# Predictions of a model fitted to DFT for possibly hypothetical materials (not first-principles results)

compound  space group  theory  Fröhlich α (holes)
BaGe5O11  P-1  ML-r2SCAN  8
NiGeS3  C2/m  ML-r2SCAN+rVV10 and r2SCAN  0.4
BeCdZn2P4  P21  ML-r2SCAN  0.4
Mg4Cd3Hg3Te5Se5  P-1  ML-r2SCAN+rVV10 and r2SCAN  1.3
BaCaGe3O8  P2  ML-r2SCAN  11
AgBi(CO3)2  R3m  ML-r2SCAN  10
KNaGdNbO5  P4/nmm  ML-r2SCAN  6
Li3In2GaTe6  C2  ML-r2SCAN+rVV10 and r2SCAN  0.8
CaAl2O4  C2  ML-r2SCAN  9
Sr3Ge2Bi3Se6Cl3O22  Cmc21  ML-r2SCAN  9
Ca3InRhO6  R-3c  ML-r2SCAN  4
RbNaNdNbO5  P4/nmm  ML-r2SCAN  6
Zn2NiF6  Cmce  ML-r2SCAN  10
AgAlSeS4  P1  ML-r2SCAN+rVV10 and r2SCAN  1.5
Ca6Gd2ZrTe3O8  Cmc21  ML-r2SCAN+rVV10 and r2SCAN  2.5
YLaF6  R-3  ML-r2SCAN  15
Gd6Ge4O17  P2/c  ML-r2SCAN  8
gadox  P-3m1  ML-r2SCAN  2.4
TaPtAl  F-43m  ML-r2SCAN  0.17
LiAg2VO4  Cmce  ML-r2SCAN  2.7
Sc26Al2C3N36  C2  ML-r2SCAN  1.7
NiGdON  Pmc21  ML-r2SCAN  1.6
Cu2GaAlTe2S2  C2  ML-r2SCAN  0.4
Sr3(BO3)P  P63/mmc  ML-r2SCAN  5
Y15GaZr16O56  R-3m  ML-r2SCAN  4
Y2TiSO8  I-4  ML-r2SCAN  6
CaZnSi2O6  C2/c  ML-r2SCAN  6
K10B7C7Br2O25  F23  ML-r2SCAN  18
KLaV4O12  C2/c  ML-r2SCAN  10
tribasic sodium phosphate  Pmn21  ML-r2SCAN  11
NaZn2(BO3)Cl2  Cmc21  ML-r2SCAN  8
Ga2TeS2  R3m  ML-r2SCAN+rVV10 and r2SCAN  1.0